Task: estimate the ML-HSE06 result for K$_{2}$LaAcO$_{4}$ in P2/m.
Answer: estimated bandgap 4.62 eV

Q: What does ML-GW (G0W0 from r²SCAN) give for ZrAl$_{4}$C$_{4}$ in P6$_{3}$mc?
A: The estimated bandgap is 0.80 eV.

Q: What does ML-HSE06 give for La$_{3}$TeO$_{6}$Cl$_{3}$ in P6$_{3}$/m?
A: The estimated bandgap is 4.65 eV.

Task: estimate the ML-HSE06 result for AgNbS3 in C2/m.
Answer: estimated bandgap 0.61 eV